The following values are all machine-learning estimates of the named functional's results, rather than calculations or measurements. Some random noise has been added.

Estimated HSE06 | the defect in silicon made by adding Ru at an interstitial site to the dopant-decorated vacancy BV | sequential binding energy (energy with which the preformed neutral cluster holds one further neutral interstitial) | 4.49 eV
In the estimated HSE06 description of the 1NN complex of an extra N atom between lattice sites with substitutional In in germanium (remark: all defects neutral), the binding energy is about 1.00 eV.
For an extra F atom between lattice sites held at a vacant site bordered by four Sn in substitutional positions in Ge (Fd-3m) (remark: all defects neutral), the binding energy of the added interstitial expected from estimated HSE06 is about 1.63 eV.
Result for Ta substituting for Si adjacent to substitutional La in silicon (remark: all defects neutral), estimated HSE06 level, defect-pair binding energy: about 3.8 eV.
The table lists the estimated HSE06 interstitial trapping energy (energy before capture minus energy after, neutral charge states throughout) for Si (Fd-3m) containing the B_i defect attached to a monovacancy with four In substituted in its first shell as 1.73 eV.
Applied to Zn substituting for Si paired with one Fe atom in an interstitial position at nearest-neighbour distance in SiGe, ordered as zinc blende (the real alloy is random), estimated HSE06 gives the neutral binding energy (referenced to the two isolated neutral defects, positive if pairing is favoured) as about 1.7 eV.
Modelling the Pd interstitial with an interstitial Zn atom as its nearest neighbour in SiGe, ordered as zinc blende (the real alloy is random) with estimated HSE06, one finds that the pair dissociation energy (energy needed to split the neutral pair into isolated neutral defects) is 0.98 eV.
For a complex of the B_Ge substitutional defect and vanadium substituting for Ge at nearest-neighbour separation in SiGe, ordered as zinc blende (the real alloy is random), we find the estimated HSE06 neutral-pair binding energy to be 1.2 eV.
With exchange and correlation described by estimated HSE06, the cluster binding energy (isolated neutral vacancy and dopants minus the neutral cluster) for a cluster of two As and one Mg substituted next to a vacancy in Si is about 6.24 eV.
